Neither calculated nor measured, every value below is a machine-learned model's estimate of what the named method would find. Some random noise has been added.

For a system consisting of Hf-ended SrHfO3(010) (orthorhombic perovskite structure) covered first with 0.67 ML of Cl and then with Pt(001) (remark: not checked against measurements), the estimated r2SCAN relaxed separation work (lower of the values for leaving the impurity on the film or on the substrate) is 0.23 J/m².
Entry for a layer of Cu(111) on a substrate of Ti-ended TiB2(0001) (aluminium diboride structure) with 2.8e14 F atoms per square centimetre sandwiched between them (remark: this method has passed no lab check, and failed one on pairs that react): estimated r2SCAN+rVV10 relaxed work of separation (cost per unit area of detaching the film, with the impurity on the more favourable face) = about 2.8 J/m2.
Our estimated r2SCAN+rVV10 estimate of the relaxed separation work (lower of the values for leaving the impurity on the film or on the substrate) for the Cu(111)/C40-type TaSi2(0001) boundary decorated with O at a coverage of 1/2 ML (remark: this method has passed no lab check, and failed one on pairs that react) is about 1.38 J/m2.
Q: What is the estimated r2SCAN relaxed interfacial work of separation for the RuAl(110)/YAlO3(100) (orthorhombic perovskite structure) boundary decorated with a sheet density of 7.9e14 S atoms per cm² (remark: not checked against measurements)? A: 0.2 J/m2.
Estimated r2SCAN+rVV10 | an overlayer of RuAl(110) on Hf-ended SrHfO3(101) (orthorhombic perovskite structure) with B at a dose of 6.8e14 cm^-2 at the buried interface (remark: this method failed a lab check: a work of adhesion's change between two substrates) | relaxed work of separation | 2.2 J/m²
Evaluating the interfacial work of separation (both surfaces relaxed, impurity retained by the one that binds it more strongly) for a layer of Co(0001) on a substrate of CaF2(111) (fluorite structure) with Cl at an areal density of 2.6 nm^-2 sandwiched between them (remark: not checked against measurements) with estimated r2SCAN gives about 0.0 J/m2.
Within estimated r2SCAN+rVV10, the relaxed interfacial work of separation for Au(111) deposited over an amount of Cl equivalent to 0.62 ML on rock salt-type KCl(001) (remark: this method failed a lab check: a work of adhesion's change between two substrates) comes to 0.4 J/m².
Our estimated r2SCAN estimate of the impurity-modified work of separation for K(110)/TaN-ended tungsten carbide-type TaN(10-11) with 10.5 atoms/nm² of S between film and substrate (remark: not checked against measurements) is 0.9 J/m².
With estimated r2SCAN+rVV10, the work of adhesion (energy per area to part the interface into relaxed surfaces, leaving the impurity where the energy is lower) for an interface holding 3.9e14 O atoms per square centimetre between TiN(001) and CoSi(001) (FeSi structure) (remark: this method has passed no lab check, and failed one on pairs that react) is 2.1 J/m2.
Turning to an overlayer of TiN(001) on B-ended aluminium diboride-type MgB2(0001) with an amount of B equivalent to 1/4 ML at the buried interface (remark: not checked against measurements), the estimated r2SCAN work of adhesion (energy per area to part the interface into relaxed surfaces, leaving the impurity where the energy is lower) amounts to about 1.50 J/m².
Next is Al3Sc(111)/NbB(010) (CrB structure) with C at an areal density of 8.0 nm^-2 between film and substrate (remark: not checked against measurements), where estimated r2SCAN puts the relaxed separation work at about 2.48 J/m2.
Question: For Sb(0001) in contact with Ni2Si(100) (Co2Si structure) across an interface containing Cr at a dose of 5.4e14 cm^-2 (remark: this method has passed no lab check, and failed one on pairs that react), what is the separation energy per unit area (after relaxation, impurity kept on the side that minimizes the energy) in estimated r2SCAN+rVV10? Answer: 2.11 J/m².
Based on estimated r2SCAN, the relaxed work of separation (impurity left on the energetically preferred surface) for an overlayer of Pd(001) on wurtzite-type ZnO(10-10) with B at 1/3 monolayer coverage at the buried interface (remark: not checked against measurements) is estimated at 1.73 J/m2.
